ML estimates for known or invented materials (not calculations):

compound	space group	case	theory	remark	result
TlZrF7	P21/c	-	ML-r²SCAN	-	electronic permittivity 2.67
monolayer SnO on CuZn(110)	-	-	ML-r2SCAN+rVV10	-	unrelaxed work of separation 0.91 J/m²
WSe2 (0001) [P63/mmc]/LaAlO3 (10-14) [R-3c] junction	-	-	ML-r2SCAN+rVV10	this method failed a lab check	work of separation 0.39 J/m²
interface between TaV2 and Si (110), with interfacial La	-	-	ML-r²SCAN	-	interface energy -0.17 J/m²
Sr3Nd2UN6	C2/m	-	ML-HSE	4f levels left out	estimated band gap 2.04 eV
orthorhombic CNRb	Pmmn, no. 59	-	ML-r²SCAN	-	electron effective mass 1.24 electron masses
Rh (111) [Fm-3m] deposited on SrBi2Ta2O9 (100) [Cmc21]	-	-	ML-r2SCAN+rVV10 with HSE06 band edges	this method failed a lab check	electron barrier 1.08 eV
β-(InxGa1−x)2O3 (x = 0.125)/β-(AlxGa1−x)2O3 (x = 0.375) heterostructure, (001) orientation, at the in-plane lattice constant of β-AlGaO3	-	-	an ML model of a dielectric-dependent hybrid+SOC	this method failed a lab check	electron barrier from the first layer into the second 0.93 eV
monoclinic C4H10CsIN2	C2/m, no. 12	-	ML-r2SCAN+rVV10	-	hole mass 4.6 m_e
cubic Mg4O16P8S9Te	P213, no. 198	-	ML-r²SCAN	-	electronic permittivity by r2SCAN 3.07
monoclinic ordered Mg0.25Hg0.75As4	P21, no. 4	magnesium vacancy defect (VMg)	ML-r2SCAN+rVV10 with HSE06 band edges	further charges may be stable	transition level above valence band (0/-1) 0.13 eV
tetragonal Mo4W3Zr2 (219)	I4/mmm, no. 139	-	ML-r²SCAN	-	work function 3.99 eV
amorphous Si53Sr47 oxynitride with 62% N	-	-	ML-r2SCAN+rVV10	a learned potential made the glass	density 3.81 g/cm³
monoclinic barium tellurate (BaTeO4)	P21/c, no. 14	-	ML-r²SCAN	without LO-TO splitting	highest zone-center phonon 774 cm⁻¹
tetragonal As4GeSr2	I-42d, no. 122	germanium vacancy defect (VGe)	ML-HSE	further charges may be stable	transition level above valence band (+1/0) 0.43 eV
cubic BrYb (110)	Pm-3m, no. 221	-	ML-r²SCAN	-	work function 2.60 eV